formula & space group & method & bulk modulus [GPa] \\
\hline
RhLi$_{3}$Se$_{2}$S$_{2}$ & No. 221 & ML-r²SCAN+rVV10 & 62 \\
ZnRb$_{3}$Fr$_{3}$Br$_{8}$ & No. 5 & ML-r²SCAN+rVV10 & 12.4 \\
Mg2AlInRh3 & P-1 & ML-r²SCAN+rVV10 & 126 \\
Hf6NiRu & P3m1 & ML-DFT-r2SCAN & 129 \\
SiO$_{4}$Se & No. 4 & ML-r²SCAN+rVV10 & 27.6 \\
Sn$_{2}$Au$_{9}$La & No. 166 & ML-DFT-r2SCAN & 111 \\
ScYSi$_{2}$ & No. 123 & ML-DFT-r2SCAN & 90 \\
TaFe3Al12 & P4/mmm & ML-DFT-r2SCAN & 120 \\
Ba2SrMgSi2O8 & P21 & ML-DFT-r2SCAN & 88 \\
InCo$_{2}$Ti$_{3}$ & No. 123 & ML-DFT-r2SCAN & 130 \\
Ni3In2Se2 & R-3m & ML-DFT-PBEsol & 86 \\
MoInO$_{3}$ & No. 62 & ML-r²SCAN+U & 192 \\
GeMn3O4 & P-43m & ML-r²SCAN+U & 91 \\
V15Sn & Pm-3m & ML-DFT-r2SCAN & 158 \\
Sn$_{4}$V$_{3}$Ti$_{8}$Li & No. 227 & ML-DFT-r2SCAN & 108 \\
Nb$_{2}$Ti$_{7}$Co$_{2}$N$_{9}$ & No. 139 & ML-DFT-r2SCAN & 285 \\